These calculated values have been blurred a little, so none is exact.

System: diffusion of Cu-site Pt via Cu vacancies in copper (Cu); functional: approximate r2SCAN; formation energy of a vacancy: about 1.02 eV.
Going by approximate r²SCAN+rVV10, the work of separation per unit area for Pm-3m SmRh(110) on Pnma MoO3(100) (remark: this method failed a lab check: work of separation) should be 2.19 J/m2.
Going by approximate HSE06 + spin-orbit coupling, the valence band offset Ev(Si0.46875Ge0.53125) − Ev(Si0.28125Ge0.71875) for the Ge0.53125Si0.46875–Ge0.71875Si0.28125 heterointerface, (001) orientation, at the in-plane lattice constant of Si0.25Ge0.75 should be about -0.2 eV.
Going by approximate HSE06 + spin-orbit coupling, the valence band offset Ev(In0.4375Al0.5625Sb) − Ev(Al0.6875Ga0.3125Sb) for the Al0.5625In0.4375Sb–Ga0.3125Al0.6875Sb heterointerface, (001) orientation, at the in-plane lattice constant of GaSb should be 0.2 eV.
The approximate HSE06 + spin-orbit coupling number for the valence band offset Ev(In0.8125Al0.1875As0.0625P0.9375) − Ev(InP) of In0.8125Al0.1875As0.0625P0.9375/InP on InP(001) is 0.00 eV.
Estimated lowest energy found relative to the nearest-neighbour configuration for defects 4.61 Å apart in charge state -1 for a Ti atom occupying a Mo lattice site paired with a F atom occupying a S lattice site in 2H-molybdenum disulphide (approximate r2SCAN): about 1.3 eV.
The approximate r2SCAN metastable double donor level (+/2+) above Ev for a Ti atom occupying a Hf lattice site paired with a C atom occupying an O lattice site in ordered Hf0.5Zr0.5O2 (Pc, compositionally ordered alloy) is about 2.7 eV.
The approximate r²SCAN (VASP, on a learned potential's structure, mesh ang: 32) number for the segregation energy normalized by the number of defects of a Σ19(116) grain boundary in Ir (second configuration) with a vacancy at the tight site is -1.15 eV.
